Rh$_2$TaSi (space group Cmcm, No. 63); ML-r2SCAN meta-GGA; width of hyperbolic range 0.000 eV
La$_3$Pd$_7$Mg$_2$ (space group R$\bar{3}$m, No. 166); ML-r2SCAN meta-GGA; width of hyperbolic range 0.000 eV
YMgNi$_2$Ge$_2$ (space group P$\bar{3}$m1, No. 164); ML-r2SCAN meta-GGA; width of hyperbolic range 0.000 eV
Ti$_2$Pd$_2$Cu$_2$GaAl (space group P$\bar{4}$m2, No. 115); ML-r2SCAN meta-GGA; width of hyperbolic range 0.000 eV
Co6Mo5Ge (space group Immm); ML-r2SCAN meta-GGA; width of hyperbolic range 0.000 eV
Ba$_2$Mg$_8$Ni$_6$Sn$_3$Ge$_4$ (space group P3m1, No. 156); ML-r2SCAN meta-GGA; width of hyperbolic range 0.001 eV
TaAl21NiIr2Rh4 (space group P4/mmm); ML-r2SCAN meta-GGA; width of hyperbolic range 0.000 eV
Ag$_5$Au (space group P$\bar{6}$2m, No. 189); ML-r2SCAN meta-GGA; width of hyperbolic range 0.000 eV
Y6SnGa3O2 (space group C2/m); ML-r²SCAN+rVV10; width of hyperbolic range 0.000 eV
La$_6$Zn$_{15}$Si$_2$Ru$_3$Au$_4$ (space group P4mm, No. 99); ML-r2SCAN meta-GGA; width of hyperbolic range 0.000 eV
Ti$_3$Pd$_2$Si$_3$ (space group Cmcm, No. 63); ML-r2SCAN meta-GGA; width of hyperbolic range 0.000 eV
CeRhCd (space group P$\bar{6}$2m, No. 189); ML-r2SCAN meta-GGA; width of hyperbolic range 0.000 eV